amorphous Zn53Mo47 oxide by ML-r2SCAN+rVV10 (remark: a learned potential made the glass) -> dens. 5.37 g cm⁻³
Cu4Zr3Te6(100) (C2/m, monoclinic) by ML-r2SCAN+rVV10 -> surface energy per unit area 0.39 J m⁻²
a-Si0.44Sr0.32Ta0.24O1.8 by ML-hybrid DFT (HSE06) (remark: a learned potential made the glass) -> estimated band gap Eg including band-tail states 5.19 eV
amorphous In70W18Ga12 oxide by ML-r2SCAN+rVV10 (remark: a learned potential made the glass) -> Young modulus 93 GPa
BaYF5 (C2/c, monoclinic) by ML-r2SCAN+rVV10 -> estimated VBM–CBM gap 7.71 eV
Ti4GePt4N (R3m) by ML-DFT (r2SCAN) -> B0 207 GPa
CdSiAs2(101) (I-42d, tetragonal), from the bulk band edges by ML-hybrid DFT (HSE06) -> ionization energy 4.84 eV
La3Sc2InCu3Pt2(11-29) (R-3m, rhombohedral) by ML-r2SCAN+rVV10 -> work function 3.18 eV
ZrTaCr4 (F-43m), (100) surface by ML-DFT (r2SCAN) -> surface energy per unit area 3.34 J m⁻²
Zr (P6_3/mmc, hexagonal), single strontium impurity atom by ML-DFT (r2SCAN) -> E_sol relative to the pure solute element 1.94 eV
Sr3Mg2Si2Ge2Pt (P4/mmm, tetragonal) by ML-DFT (r2SCAN) -> ωp 2.53 eV
InP/AlAs0.25Sb0.75 on In0.5Al0.5As0.625P0.375(110) by ML-HSE06 + SOC (remark: this method failed a lab check) -> valence-band offset (InP minus AlAs0.25Sb0.75) -0.77 eV
Bi2VTe4 (R-3m), (10-14) surface by ML-RPBE -> ΔE_H (RPBE) 0.61 eV
Ga2AlB3 (P-3, trigonal) by ML-DFT (r2SCAN) -> formation enthalpy 0.06 eV atom⁻¹
amorphous Ge9Se51Te40 by ML-r2SCAN+rVV10 (remark: a learned potential made the glass) -> Young modulus 16.3 GPa
NiAl2O5 (P-1) by ML-HSE06, on the structure from r2SCAN -> high-frequency dielectric constant (HSE06) 5.04